Learned estimates of DFT results for known or invented materials (not calculations)

* BaMnNb2O8 (C2/m): ML-r2SCAN+U conduction-band effective mass 7 m_e
* (NH4)2S2O5 (No. 62): ML-r2SCAN+rVV10 conduction-band effective mass 0.6 m_e